Estimated by a model fitted to DFT

* Pm-3n Nb3Au (110) covered by I-4 Ti3Ge (110): ML-predicted r2SCAN+rVV10 W_sep 3.92 J/m2
* Im-3m Fe (110) covered by Pm-3m TiRu (100): ML-predicted r2SCAN+rVV10 W_sep 4.48 J/m2